A machine-learned model estimated all of the following values to approximate the stated functional; they are not calculations or measurements. Some random noise has been added.

Applied to a single Zr atom replacing In directly beside one N atom in an interstitial position in bixbyite In2O3 (remark: all defects neutral), estimated HSE06 gives the binding energy as 2.1 eV.
In estimated HSE06, the defect-defect binding energy associated with the F interstitial and an extra Mo atom between lattice sites side by side in ZnO (P63mc) (remark: all defects neutral) is 4.0 eV.
Note that the estimated HSE06 pair binding energy (neutral charge states, negative if unbound) for the first-neighbour pair formed by one N atom in place of a host Si atom and Ga occupying one Si site in SiGe, ordered as zinc blende (the real alloy is random) is about 1.34 eV.
If estimated HSE06 is used for a vacancy decorated with three Se on adjacent substitutional sites in Si (Fd-3m) after capturing one Mo atom in an interstitial position (remark: all defects neutral), the resulting binding energy of the added interstitial is 1.3 eV.
Going by estimated r2SCAN, the work of separation (relaxed, with the impurity staying on whichever surface gives the lower energy) for the interface between Ag(111) and rutile-type TiO2(110) containing 3.5 atoms/nm² of Cl (remark: not checked against measurements) should be 0.35 J/m².
Result for Mg on a host lattice site placed at the TiAl2-on-Si(110) interface (remark: an idealized interface), estimated r2SCAN level, best-site segregation energy (interface minus semiconductor interior): -2.6 eV.
For a system consisting of germanium with Cu occupying one Ge site sitting right next to interstitial Cu, the estimated HSE06 pair stabilization energy (energy saved by combining two neutral defects into a neutral complex) is 1.8 eV.
Density functional theory with estimated r2SCAN+rVV10 puts the relaxed work of separation (cost per unit area of detaching the film, with the impurity on the more favourable face) for the CuPd(110)/rhombohedral perovskite-type LaAlO3(10-14) interface with N at 2/3 monolayer coverage (remark: this method failed a lab check: a work of adhesion's change between two substrates) at about 0.34 J/m².
